Estimated by a model fitted to DFT

According to ML-r²SCAN+rVV10, Pt3Si(10-1)/SmRh(110) has a work of interfacial separation of 3.2 J/m^2.

According to ML-r²SCAN+rVV10, Pa-3 PdAs2(110) on Pm-3m YPt3(110) has a work of interfacial separation of 3.3 J/m^2.

According to ML-r²SCAN+rVV10, MgAu(100)/NbP(103) has a work of interfacial separation of 2.2 J/m^2.

According to ML-r²SCAN+rVV10, P6/mmm YB2(11-20) on I4/mcm Ta2B(001) has a work of interfacial separation of 3.6 J/m^2.